compound; symmetry; method; result
Ag2 Sc1 Se10 Y1 Zn6; R3m, rhombohedral; ML-r²SCAN, quasi-harmonic to first order; direction-averaged linear expansion coefficient αL(300 K) computed with the r2SCAN functional 7 10⁻⁶/K
Cs1 Li2 P1; Pmmn, orthorhombic; ML-r2SCAN; mean linear CTE at 300 K 26 10⁻⁶/K
Ru7Sn3; P63mc; ML-r²SCAN, quasi-harmonic to first order; direction-averaged linear expansion coefficient αL(300 K) computed with the r2SCAN functional 10 10⁻⁶/K
Ge1 Nb2 Sb3; P-4m2, tetragonal; ML-r²SCAN, quasi-harmonic to first order; direction-averaged linear expansion coefficient αL(300 K) computed with the r2SCAN functional 9 10⁻⁶/K
HoBMo3S4O5; R-3; ML-r²SCAN+U; mean linear CTE at 300 K 5 10⁻⁶/K
As1 Cu1 Sr1; P63/mmc, hexagonal; ML-r2SCAN; mean linear CTE at 300 K 15 10⁻⁶/K
Ag6 Co1 Ni2 Pt1; P63/mmc, hexagonal; ML-r2SCAN; mean linear CTE at 300 K 16 10⁻⁶/K
Cu2 Ga1 In1 S4; I-4, tetragonal; ML-r2SCAN; mean linear CTE at 300 K 9 10⁻⁶/K
TaTi2Nb4N2O5; Cmmm; ML-r2SCAN; mean linear CTE at 300 K 6 10⁻⁶/K
Al3 B6 Mo20; Fm-3m, cubic; ML-r2SCAN; mean linear CTE at 300 K 6 10⁻⁶/K
Fe1 Ni2 O6 Sn1; R3, rhombohedral; ML-r²SCAN+U; mean linear CTE at 300 K 7 10⁻⁶/K
Lu4HfO8; Cmc21; ML-r²SCAN+U; mean linear CTE at 300 K 5 10⁻⁶/K
Ge1 Y4; P-421c, tetragonal; ML-r²SCAN, quasi-harmonic to first order; direction-averaged linear expansion coefficient αL(300 K) computed with the r2SCAN functional 11 10⁻⁶/K
Be2 Ge1 Sc1; I4/mmm, tetragonal; ML-r²SCAN, quasi-harmonic to first order; direction-averaged linear expansion coefficient αL(300 K) computed with the r2SCAN functional 14 10⁻⁶/K
Cu2 Mn1 O5 Pa1 Sr1; P-1, triclinic; ML-r²SCAN+U; mean linear CTE at 300 K 8 10⁻⁶/K
Al1 N3 Y2; Cmc21, orthorhombic; ML-r²SCAN, quasi-harmonic to first order; direction-averaged linear expansion coefficient αL(300 K) computed with the r2SCAN functional 6 10⁻⁶/K
stannite Cu2CdGeTe4; -; ML-r²SCAN+rVV10, quasi-harmonic to first order; direction-averaged linear expansion coefficient αL(300 K) computed with the r2SCAN functional 9 10⁻⁶/K
Ag3 Au1 Sr2 Zn4; P-4m2, tetragonal; ML-r²SCAN, quasi-harmonic to first order; direction-averaged linear expansion coefficient αL(300 K) computed with the r2SCAN functional 19 10⁻⁶/K
Cr3 Mn3 S2; F-43m, cubic; ML-r2SCAN; mean linear CTE at 300 K 18 10⁻⁶/K
Cu3 Mo1 O10 Th1 Zr1; C2, monoclinic; ML-r2SCAN; mean linear CTE at 300 K 7 10⁻⁶/K
O7 Si2 Sr3; P2/m, monoclinic; ML-r²SCAN, quasi-harmonic to first order; direction-averaged linear expansion coefficient αL(300 K) computed with the r2SCAN functional 10 10⁻⁶/K
Ba4 Cu1 N3; P-6m2, hexagonal; ML-r2SCAN; mean linear CTE at 300 K 16 10⁻⁶/K
Ta7S12; P-31m; ML-r²SCAN, quasi-harmonic to first order; direction-averaged linear expansion coefficient αL(300 K) computed with the r2SCAN functional 10 10⁻⁶/K
Be6SnO8; Fm-3m; ML-r²SCAN, quasi-harmonic to first order; direction-averaged linear expansion coefficient αL(300 K) computed with the r2SCAN functional 7 10⁻⁶/K